{"compound": "Ia-3 Mg3P2(110) on Pm-3m BaZrO3(100)", "method": "ML-r²SCAN+rVV10 with HSE06 band edges", "valence offset (film less substrate) [eV]": 2.6}
{"compound": "orthorhombic Sb2Se3(100)/TiO2(112) (I4_1/amd)", "method": "ML-r²SCAN+rVV10 with HSE06 band edges", "valence offset (film less substrate) [eV]": 2.6}
{"compound": "trigonal MgAl2C2(10-11)/monoclinic BiSe2(10-1)", "method": "ML-r²SCAN+rVV10 with HSE06 band edges", "valence offset (film less substrate) [eV]": 0.4}
{"compound": "tetragonal Cu2CdSiTe4(001)/spinel MgSc2S4(110)", "method": "ML-r²SCAN+rVV10 with HSE06 band edges", "valence offset (film less substrate) [eV]": 1.9}
{"compound": "B3 BeTe(110)/antifluorite Na2O(110)", "method": "ML-r²SCAN+rVV10 with HSE06 band edges", "valence offset (film less substrate) [eV]": 2.7}
{"compound": "cubic ZnS(100)/hexagonal GaS(0001)", "method": "ML-r²SCAN+rVV10 with HSE06 band edges", "valence offset (film less substrate) [eV]": 0.6}
{"compound": "F-43m GaN(110) on P42/mnm GeO2(101)", "method": "ML-r²SCAN+rVV10 with HSE06 band edges", "valence offset (film less substrate) [eV]": 1.2}
{"compound": "columbite-type CaNb2O6(010)/hexagonal MoSe2(0001)", "method": "ML-r²SCAN+rVV10 with HSE06 band edges", "valence offset (film less substrate) [eV]": -3.1}
{"compound": "anosovite-type Ta3N5(001)/cubic BAs(110)", "method": "ML-r²SCAN+rVV10 with HSE06 band edges", "valence offset (film less substrate) [eV]": -1.6}
{"compound": "P21/c HfO2(111) on I-42d CdSnAs2(110)", "method": "ML-r²SCAN+rVV10 with HSE06 band edges", "valence offset (film less substrate) [eV]": -3.1}
{"compound": "cubic KMgF3(110)/tetragonal XeF2(101)", "method": "ML-r²SCAN+rVV10 with HSE06 band edges", "valence offset (film less substrate) [eV]": -1.3}
{"compound": "F-43m BN(110) on P21/m HfSe3(001)", "method": "ML-r²SCAN+rVV10 with HSE06 band edges", "valence offset (film less substrate) [eV]": -2.0}
{"compound": "C2/c NdNbO4(22-1) on P-3m1 MgAl2C2(0001)", "method": "ML-r²SCAN+rVV10 with HSE06 band edges", "remark": "4f levels left out", "valence offset (film less substrate) [eV]": -3.7}
{"compound": "cubic RbF(100)/cubic InP(110)", "method": "ML-r²SCAN+rVV10 with HSE06 band edges", "valence offset (film less substrate) [eV]": -4.0}
{"compound": "SiO2(100) (I-42d)/cubic BaO(100)", "method": "ML-r²SCAN+rVV10 with HSE06 band edges", "valence offset (film less substrate) [eV]": -3.7}
{"compound": "tetragonal BaTiO3(110)/M-LiTa3O8(110)", "method": "ML-r²SCAN+rVV10 with HSE06 band edges", "valence offset (film less substrate) [eV]": 0.9}
{"compound": "hexagonal Li3As(0001)/hexagonal WSe2(0001)", "method": "ML-r²SCAN+rVV10 with HSE06 band edges", "valence offset (film less substrate) [eV]": 1.0}
{"compound": "cubic BaZrO3(110)/cubic spinel ZnAl2S4(110)", "method": "ML-r²SCAN+rVV10 with HSE06 band edges", "valence offset (film less substrate) [eV]": -1.0}
{"compound": "tetragonal AlInP2(100) [zincblende (110)]/tetragonal NiF2(100)", "method": "ML-r²SCAN+rVV10 with HSE06 band edges", "valence offset (film less substrate) [eV]": 3.1}
{"compound": "tetragonal PrSF(001)/rhombohedral Bi2GeTe4(0001)", "method": "ML-r²SCAN+rVV10 with HSE06 band edges", "remark": "4f levels left out", "valence offset (film less substrate) [eV]": -1.6}
{"compound": "rhombohedral InBO3(10-11)/monoclinic Ga2O3(100), coincidence cell 2", "method": "ML-r²SCAN+rVV10 with HSE06 band edges", "valence offset (film less substrate) [eV]": 0.0}
{"compound": "tetragonal SmSF(001)/trigonal SiO2(01-11)", "method": "ML-r²SCAN+rVV10 with HSE06 band edges", "remark": "4f levels left out", "valence offset (film less substrate) [eV]": 2.1}
{"compound": "tetragonal BaTiO3(110)/tetragonal SrWO4(001)", "method": "ML-r²SCAN+rVV10 with HSE06 band edges", "valence offset (film less substrate) [eV]": 1.3}
{"compound": "cubic GaN(110)/orthorhombic Sr2Si(100)", "method": "ML-r²SCAN+rVV10 with HSE06 band edges", "valence offset (film less substrate) [eV]": -1.8}